Q: What does ML-HSE06 give for a F dopant on a S site (F_S) in Ca3Ga2S6 (R-3m) (remark: further charges may be stable)?
A: The trap level E_t − E_v (+/0) is 1.77 eV.

Q: What does ML-r²SCAN+rVV10 with HSE06 band edges give for a Mo5Si3 (100) (I4/mcm) contact on Ge (111) (Fd-3m) (remark: this method failed a lab check)?
A: The E_c − E_F at the interface is 0.60 eV.